Estimates, from a fitted model

ML-estimated unit-cell parameter a [Å]:
Co$_{2}$TaB (Fm$\bar{3}$m) 6.66
SnFeZr (P$\bar{6}$2m) 6.72
Cr$_{6}$BaS$_{8}$ (R$\bar{3}$) 7.52
Tl$_{2}$MnGeSe$_{4}$ (I$\bar{4}$2m) 8.16
NiMgLa (P$\bar{6}$2m) 7.58
CoAl$_{4}$ (Im$\bar{3}$m) 7.65
LiMn$_{0.96}$Al$_{0.04}$NiF$_{6}$ (P4$_{2}$/mnm) 4.908
As$_{1.8}$P$_{0.2}$PdO$_{6}$ (P$\bar{3}$1m) 5.003
Ce$_{0.8645}$La$_{0.0455}$Fe$_{4}$Sb$_{11.97}$ (Im$\bar{3}$) 9.29
RuFe$_{2}$P (F$\bar{4}$3m) 7.81
PrSb12Ni4 (Im-3) 9.40
ScSnRh2 (Fm-3m) 6.47
Sr0.4Ca0.6Se (Fm-3m) 4.946
YAgAu4 (F-43m) 7.76
AlSc$_{2}$ (I4/mmm) 5.068
EuAl0.27Ga3.73 (I4/mmm) 4.485
TiFAg (F$\bar{4}$3m) 4.742
LiInP2O6 (P-31c) 7.99
hexagonal Bi2 Fe3 Ho1 (P6/mmm, no. 191) 5.329
Tl$_{2}$GeF$_{6}$ (Fm$\bar{3}$m) 8.23
La$_{1.04}$Y$_{0.96}$Zr$_{2}$O$_{7}$ (Fd$\bar{3}$m) 10.81
Si2Bi2O7 (Fm-3m) 8.26
Y$_{2}$Se$_{3}$O$_{9}$ (P6$_{3}$/m) 9.68
CoHf$_{6}$P$_{2}$ (P$\bar{6}$2m) 7.23
KZnCCl3F (P-6c2) 8.37
CdCoLa$_{4}$ (F$\bar{4}$3m) 14.33
As$_{4}$Cu$_{2}$Rh$_{3}$Zn$_{2}$ (P$\bar{3}$m1) 4.782
NbSe (P4/mmm) 3.473
Sr$_{3}$Mg (Pm$\bar{3}$m) 5.833
YNaCl$_{4}$ (I4$_{1}$/a) 7.87
Tb4AsGa12 (Im-3m) 8.46
Al$_{2}$LiSi (Fm$\bar{3}$m) 6.45